Learned estimates of DFT results for real and hypothetical materials:

With ML-r²SCAN, we obtain for orthorhombic ZnCa6Y [Amm2, orthorhombic] a ρ × λ (worst axis) of 44 ×10⁻¹⁶ Ω m². Calculations on monoclinic Cu3Sr3Si [C2/m, monoclinic] with ML-r²SCAN yield a ρ × λ (worst axis) of 60 ×10⁻¹⁶ Ω m². With ML-r²SCAN, we obtain for monoclinic ordered CaIrIn0.5Al1.5 [Cm, monoclinic] a ρ × λ (worst axis) of 38 ×10⁻¹⁶ Ω m². With ML-r²SCAN, we obtain for monoclinic Pd3Ga2P2 [C2/m, monoclinic] a ρ × λ (worst axis) of 25 ×10⁻¹⁶ Ω m². Calculations on tetragonal In8CuTc2 [P4/mmm, tetragonal] with ML-r²SCAN yield a ρ × λ (worst axis) of 28 ×10⁻¹⁶ Ω m². With ML-r²SCAN, we obtain for rhombohedral Rh16InSrBa6 [R3m, rhombohedral] a ρ × λ (worst axis) of 27 ×10⁻¹⁶ Ω m². With ML-r²SCAN, we obtain for Nb2AgP [P21/m] a ρ × λ (worst axis) of 40 ×10⁻¹⁶ Ω m². Calculations on rhombohedral Ti2Ta8Sr2Si7C [R3m, rhombohedral] with ML-r²SCAN yield a ρ × λ (worst axis) of 63 ×10⁻¹⁶ Ω m². Calculations on orthorhombic Zn3Pd2Bi3 [Cmcm, orthorhombic] with ML-r²SCAN yield a ρ × λ (worst axis) of 28 ×10⁻¹⁶ Ω m². With ML-r²SCAN, we obtain for orthorhombic Al4AgCu5 [Pmmm, orthorhombic] a ρ × λ (worst axis) of 16 ×10⁻¹⁶ Ω m². Calculations on Al13Ga5Pd2Pt [P-42m] with ML-r²SCAN yield a ρ × λ (worst axis) of 27 ×10⁻¹⁶ Ω m². With ML-r²SCAN, we obtain for orthorhombic Ru5ZrPt4 [Imm2, orthorhombic] a ρ × λ (worst axis) of 22 ×10⁻¹⁶ Ω m². Calculations on monoclinic Pd3NiTiZrHfAs4 [Pm, monoclinic] with ML-r²SCAN yield a ρ × λ (worst axis) of 234 ×10⁻¹⁶ Ω m². Calculations on orthorhombic Pu2NiBaN4 [Cmcm, orthorhombic] with ML-r²SCAN yield a ρ × λ (worst axis) of 203 ×10⁻¹⁶ Ω m². Calculations on trigonal Pd7Sn20Cu7Sc5La14 [P-3m1, trigonal] with ML-r²SCAN yield a ρ × λ (worst axis) of 94 ×10⁻¹⁶ Ω m². With ML-r²SCAN, we obtain for trigonal MnSb2 [P-3m1, trigonal] a ρ × λ (worst axis) of 23 ×10⁻¹⁶ Ω m². With ML-r²SCAN, we obtain for tetragonal V2ZnGa [P4/mmm, tetragonal] a ρ × λ (worst axis) of 27 ×10⁻¹⁶ Ω m². With ML-r²SCAN, we obtain for monoclinic Li3YGe2 [C2/m, monoclinic] a ρ × λ (worst axis) of 77 ×10⁻¹⁶ Ω m². With ML-r²SCAN, we obtain for monoclinic Ni3Cu2S4 [P2_1/c, monoclinic] a ρ × λ (worst axis) of 59 ×10⁻¹⁶ Ω m². With ML-r²SCAN, we obtain for tetragonal Al3Ru4Ca [P4/mmm, tetragonal] a ρ × λ (worst axis) of 14 ×10⁻¹⁶ Ω m². Calculations on orthorhombic NbMg5La2B2C2 [Pnma, orthorhombic] with ML-r²SCAN yield a ρ × λ (worst axis) of 71 ×10⁻¹⁶ Ω m². With ML-r²SCAN, we obtain for tetragonal Fe4GaNb4Mn3Hf12 [P4/mcc, tetragonal] a ρ × λ (worst axis) of 56 ×10⁻¹⁶ Ω m². With ML-r²SCAN, we obtain for HfScCo4B2Ru2 [P-4m2] a ρ × λ (worst axis) of 26 ×10⁻¹⁶ Ω m². Calculations on orthorhombic ScLaGe2 [Pnma, orthorhombic] with ML-r²SCAN yield a ρ × λ (worst axis) of 54 ×10⁻¹⁶ Ω m². Calculations on orthorhombic Re6Hf2Y [Cmm2, orthorhombic] with ML-r²SCAN yield a ρ × λ (worst axis) of 19 ×10⁻¹⁶ Ω m². With ML-r²SCAN, we obtain for TbTh31Sc6Zn16Sn6 [Immm] a ρ × λ (worst axis) of 43 ×10⁻¹⁶ Ω m². Calculations on rhombohedral Rb6Zr3In2Si3Au3N2 [R3m, rhombohedral] with ML-r²SCAN yield a ρ × λ (worst axis) of 322 ×10⁻¹⁶ Ω m². With ML-r²SCAN, we obtain for orthorhombic Ir5Al3 [Cmmm, orthorhombic] a ρ × λ (worst axis) of 15 ×10⁻¹⁶ Ω m². Calculations on trigonal ordered Ba1.25Ca3.75Cu2 [P3m1, trigonal] with ML-r²SCAN yield a ρ × λ (worst axis) of 53 ×10⁻¹⁶ Ω m². Calculations on monoclinic Au4Ca2Y [C2/m, monoclinic] with ML-r²SCAN yield a ρ × λ (worst axis) of 26 ×10⁻¹⁶ Ω m². With ML-r²SCAN, we obtain for orthorhombic PdMnSi [Pnma, orthorhombic] a ρ × λ (worst axis) of 26 ×10⁻¹⁶ Ω m². With ML-r²SCAN, we obtain for hexagonal Al2Ti [P6_3/mmc, hexagonal] a ρ × λ (worst axis) of 41 ×10⁻¹⁶ Ω m².